Values estimated by a neural network for materials that may not exist:

Crystal, Space group, System, Functional, Remark, Result
Ca2Sn3Sb6, Pbcn, -, ML-r2SCAN+rVV10, -, electron band mass 0.3 m_0
"SiGe (75% Ge)–Si0.6875Ge0.21875Sn0.09375 heterointerface, coherently strained to (001)-oriented GaAs", -, -, ML-HSE06 + spin-orbit coupling, this method failed a lab check, barrier height for holes going from Si0.25Ge0.75 to Si0.6875Ge0.21875Sn0.09375 0.2 eV
monolayer antimonene on Tl(10-10), -, -, ML-r2SCAN+rVV10 with HSE06 band edges, this method failed a lab check, E_c − E_F at the interface 0.6 eV
YScAl3B3O12, P-1, "neutral O vacancy, O-rich", ML-r2SCAN, -, E_f 6.5 eV
BeSiAs2, I-42d, -, ML-r2SCAN+rVV10, -, "directionally averaged lattice thermal conductivity κ_l at 300 K for a monoisotopic composition (Peierls–Boltzmann equation, r2SCAN) 132 W/m-K"
crystalline Au3Ag on amorphous HfO2, -, -, ML-r2SCAN, a learned potential made the glass, W_sep (unrelaxed) 0.5 J m⁻²
"Ge–AlAsP (12.5% P) heterointerface, coherently strained to (001)-oriented In0.3125Al0.6875P", -, -, ML-HSE06 + spin-orbit coupling, this method failed a lab check, barrier height for electrons going from Ge to AlAs0.875P0.125 -0.2 eV
Ac2PbAt2, R-3m, -, ML-r2SCAN+rVV10, -, electron band mass 0.4 m_0
Zr0.64W0.17N0.19 glass, -, -, ML-r2SCAN, a learned potential made the glass, formation energy E_f -0.5 eV atom⁻¹
BaNiO2, Pnma, (111) surface plane, ML-r2SCAN, -, valence band maximum below the vacuum level 3.2 eV
bilayer CdSbSe3, -, -, ML-r2SCAN+rVV10, this method failed a lab check, separation work 0.33 J m⁻²
Mg5IrAu, P4/mmm, -, ML-r2SCAN, -, compression modulus 71 GPa
VSiP2NO8, C2/c, -, ML-r2SCAN, -, average linear thermal expansion coefficient at 300 K 6 ×10⁻⁶ K⁻¹
Ag0.24Sb0.25Se0.51 glass, -, -, ML-r2SCAN+rVV10, a learned potential made the glass, formation energy E_f -0.1 eV atom⁻¹
YMn3Pd12, P4/mmm, (210) surface plane, ML-r2SCAN, -, surface energy σ 1.7 J m⁻²
Sr2P7Br, P213, -, ML-r2SCAN, -, compression modulus 31 GPa
Ga0.19Ge0.12As0.24Te0.23Se0.22 glass, -, -, ML-r2SCAN+D3, a learned potential made the glass, energy of formation -0.2 eV atom⁻¹
Sr6C32F7, R3, -, ML-r2SCAN, without LO-TO splitting, maximum zone-center phonon frequency (no LO-TO splitting) 1395 cm-1
Sc9Ge10, I4/m, -, ML-r2SCAN, -, heat of formation -0.8 eV atom⁻¹
Ba6NiPdIn, P312, -, ML-r2SCAN, -, ω_p 1.7 eV
La0.67Y0.19Si0.14O1.57 glass, -, -, an ML model of a learned potential, -, density ρ 5.5 g/cc
Ti0.42Hf0.39Zr0.19O2 glass, -, -, ML-r2SCAN+rVV10, a learned potential made the glass, formation energy E_f -3.5 eV atom⁻¹
CsGaCl4, C2/c, "(001) surface plane, from the bulk band edges", ML-r2SCAN+rVV10, -, valence band maximum below the vacuum level 7.7 eV
Fm-3m Pd(100) on F-43m CuBr(110), -, -, ML-r2SCAN+rVV10 with HSE06 band edges, this method failed a lab check, E_c − E_F at the interface 1.2 eV